Machine-learning estimates (not first-principles results).

[ML-r2SCAN+U] VO(CO₃) (P2₁/c), at 300 K: κL (isotopically pure) = 5.8 W/m·K
[ML-r2SCAN] Cu2In2CrO6 (Cc), at 300 K: κL (isotopically pure) = 8.2 W/m·K
[ML-r2SCAN] Zn2TiMoN4 (Pc), at 300 K: κL (isotopically pure) = 13.0 W/m·K
[ML-r2SCAN] Zn₂GeO₃ (Pma2), at 300 K: κL (isotopically pure) = 9.0 W/m·K
[ML-r2SCAN] neodymium vanadate (I4₁/a), at 300 K: κL (isotopically pure) = 6.3 W/m·K
[ML-r2SCAN] thallium indium molybdenum oxide TlInMoO₆ (P1̄), at 300 K: κL (isotopically pure) = 3.16 W/m·K
[ML-r2SCAN+rVV10] RbCuTe₂WSe₂ (I4̄), temperature: 300: average lattice thermal conductivity κL at 300 K without isotope scattering (Boltzmann transport equation, r2SCAN) = 0.52 W/m·K
[ML-r2SCAN+rVV10] AgLiZnGeTe₄ (P1̄), at 300 K: κL (isotopically pure) = 1.58 W/m·K
[ML-r2SCAN+U] Mg4VCoPbO10 (Pbca), at 300 K: κL (isotopically pure) = 5.6 W/m·K
[ML-r2SCAN+rVV10] C₂₈H₃₆S₂ (P1̄), at 300 K: κL (isotopically pure) = 1.66 W/m·K
[ML-r2SCAN+U] LuS₂O₅ (Pbam), at 300 K: κL (isotopically pure) = 2.52 W/m·K
[ML-r2SCAN+rVV10] potassium fluoride (P1̄), at 300 K: κL (isotopically pure) = 3.6 W/m·K